Surrogate-model predictions for possibly hypothetical materials (not calculations)

AuIn2 on a Si (110) substrate, with segregated As
functional: ML-r²SCAN with HSE06 band edges
remark: this method failed a lab check
Schottky barrier to the conduction band: 0.50 eV

calcium hafnate (Pnma, #62), interstitial H (H_i)
functional: an ML model of the study of a defect (r²SCAN, against HSE06's band edges)
remark: further charges may be stable
formation energy of the defect with the Fermi level at mid-gap, under growth conditions that favour it: 1.12 eV

TiS2–1L MoSSe (Se side down) interface
functional: ML-r²SCAN+rVV10 with HSE06 band edges
remark: this method failed a lab check
Schottky barrier to the conduction band: 1.81 eV

Dy2Ru12As7 (P-6, #174), As diffusion via vacancies, path: the easiest
functional: ML-r²SCAN on a learned potential's paths
diffusion barrier: 1.68 eV

WB2 on β-Ga2O3(100)
functional: ML-r²SCAN with HSE06 band edges
remark: this method failed a lab check
Schottky barrier to the conduction band: 0.27 eV

CaSb4Se7 (P-3m1), Sb vacancy
functional: ML-DFT-HSE06
remark: further charges may be stable
acceptor ionization energy (0/-): 0.00 eV

junction between Bi0.5Y0.5ScO3 and LaSc0.5Ga0.5O3, coherently strained to (001)-oriented SrTiO3
functional: an ML model of a dielectric-dependent hybrid+SOC
remark: this method failed a lab check
conduction band offset of LaGa0.5Sc0.5O3 with respect to Y0.5Bi0.5ScO3: 1.40 eV

tetragonal Tb2O2Te (101) covered by C15 YPt2 (110)
functional: ML-r²SCAN+rVV10
remark: this method failed a lab check
W_sep: 1.70 J/m^2

Sc8AlGaCu3P3Pt16 (C2, #5)
functional: ML-DFT-r2SCAN
plasma energy ħω_p: 2.50 eV

ZnBeO2 (P212121, #19), temperature: 300
functional: ML-DFT-r2SCAN
lattice contribution to the thermal conductivity at 300 K (directional average, single isotope per element, r2SCAN + BTE): 17.7 W/(m K)

Al2Sr (I41/amd, #141), neutral Al-site vacancy (V_Al), Al-rich limit
functional: ML-DFT-r2SCAN
formation energy E_f: 1.33 eV

Rb3AuPb4 (Pmmn, #59)
functional: ML-DFT-r2SCAN
high-frequency dielectric constant ε_∞: 11.0